amorphous (SiO2)0.75(K2O)0.206(B2O3)0.044 | ML-r²SCAN with HSE06's shift (remark: a learned potential made the glass; this method failed a lab check) | refractive index n at λ = 633 nm 1.474
amorphous (BaO)0.74(SiO2)0.14(TiO2)0.12 | ML-r²SCAN with HSE06's shift (remark: a learned potential made the glass; this method failed a lab check) | refractive index n at λ = 633 nm 1.897
amorphous Sn61Al27Si12 oxide | ML-r²SCAN with HSE06's shift (remark: a learned potential made the glass; this method failed a lab check) | refractive index n at λ = 633 nm 1.909
amorphous (ZrO2)0.458(SrO)0.235(Nb2O5)0.117(HfO2)0.19 | ML-r²SCAN with HSE06's shift (remark: a learned potential made the glass; this method failed a lab check) | refractive index n at λ = 633 nm 2.071
amorphous (Ta2O5)0.379(SrO)0.621 | ML-r²SCAN with HSE06's shift (remark: a learned potential made the glass; this method failed a lab check) | refractive index n at λ = 633 nm 1.908
non-crystalline 90.7ZrO2·6.2SiO2·3.1La2O3 | ML-r²SCAN with HSE06's shift (remark: a learned potential made the glass; this method failed a lab check) | refractive index n at λ = 633 nm 2.154
amorphous Si60Fe40 oxynitride with 50% N | ML-r²SCAN with HSE06's shift (remark: a learned potential made the glass; this method failed a lab check) | refractive index n at λ = 633 nm 1.992
amorphous (Nb2O5)0.37(SrO)0.63 | ML-r²SCAN with HSE06's shift (remark: a learned potential made the glass; this method failed a lab check) | refractive index n at λ = 633 nm 1.939
amorphous La65Hf20Ge15 oxide | ML-r²SCAN with HSE06's shift (remark: a learned potential made the glass; this method failed a lab check) | refractive index n at λ = 633 nm 2.025
amorphous La49Nb30Si16Zr5 oxide | ML-r²SCAN with HSE06's shift (remark: a learned potential made the glass; this method failed a lab check) | refractive index n at λ = 633 nm 2.021
amorphous (SiO2)0.802(Al2O3)0.162(P2O5)0.036 | ML-r²SCAN with HSE06's shift (remark: a learned potential made the glass; this method failed a lab check) | refractive index n at λ = 633 nm 1.493
amorphous (ZrO2)0.64(WO3)0.36 | ML-r²SCAN with HSE06's shift (remark: a learned potential made the glass; this method failed a lab check) | refractive index n at λ = 633 nm 2.085